Estimated by a model fitted to DFT

- film of W(110) (Im$\bar{3}$m) on TlBiS$_2$(01$\bar{1}$2) (R$\bar{3}$m): ML-estimated r²SCAN+rVV10 (remark: this method failed a lab check: work of separation) interface separation energy 2.34 J/m^2
- film of TaB(010) (Cmcm) on BaTiO$_3$(100) (P4mm): ML-estimated r²SCAN+rVV10 (remark: this method failed a lab check: work of separation) interface separation energy 3.29 J/m^2
- P42/mnm TaO2(110) on P6/mmm MgB2(10-11): ML-estimated r²SCAN+rVV10 interface separation energy 1.71 J/m^2
- Cr(110) on MgAl$_2$O$_4$(001): ML-estimated r²SCAN+rVV10 (remark: this method failed a lab check: a work of adhesion's change between two substrates) work of interfacial separation per unit area 1.31 J/m^2
- film of BaO(100) (Fm$\bar{3}$m) on TiS$_3$(001) (P2$_1$/m): ML-estimated r²SCAN+rVV10 interface separation energy 0.47 J/m^2
- film of YPt$_2$(100) (Fd$\bar{3}$m) on Ir(100) (Fm$\bar{3}$m): ML-estimated r²SCAN+rVV10 interface separation energy 4.51 J/m^2
- film of MoP(10$\bar{1}$1) (P$\bar{6}$m2) on Nb$_2$C(100) (Pnma): ML-estimated r²SCAN+rVV10 interface separation energy 3.8 J/m^2
- Ca(111) on Al-terminated Ta$_2$AlC(0001): ML-estimated r²SCAN+rVV10 (remark: this method has passed no lab check, and failed one on pairs that react) work of interfacial separation per unit area 1.89 J/m^2
- I4/mmm WSi2(001) on Fd-3m ZnAl2S4(100): ML-estimated r²SCAN+rVV10 (remark: this method failed a lab check: work of separation) interface separation energy 1.27 J/m^2
- C2/m TaTe2(20-1) on Pm-3n Nb3Au(111): ML-estimated r²SCAN+rVV10 interface separation energy 2.26 J/m^2
- film of ZrRu(110) (Pm$\bar{3}$m) on PbF$_2$(110) (Fm$\bar{3}$m): ML-estimated r²SCAN+rVV10 (remark: this method failed a lab check: work of separation) interface separation energy 2.04 J/m^2
- film of ScB$_2$(10$\bar{1}$1) (P6/mmm) on VTc(100) (Pm$\bar{3}$m): ML-estimated r²SCAN+rVV10 interface separation energy 4.65 J/m^2